Compound; Symmetry; Functional; Electronic permittivity
RaSeS2; P-421m; ML-HSE; 5.64